Estimates, from a fitted model

One useful number: ordered CrH6Li1.5Na1.5 has an ML-estimated highest optical mode frequency of 1700 wavenumbers.
One useful number: Nd4Ga3Ag3O12 has an ML-estimated band-gap energy of 3.41 eV.
One useful number: Co1 N2 Si1 has an ML-estimated band-gap energy of 2.99 eV.
One useful number: cubic Si0.04Kr0.96 (Fm-3m) has an ML-estimated Debye θ of 49.3 K.
One useful number: Ca1 F6 W1 has an ML-estimated volume per atom of 17.54 Å³.
One useful number: Bi0.2O3Te0.8Tl2 has an ML-estimated volume per atom of 21.8 Å³.
One useful number: TiW2O6 has an ML-estimated fusion temperature of 1771 kelvins.
One useful number: Eu2 O7 Pt2 has an ML-estimated bulk modulus of 219 gigapascals.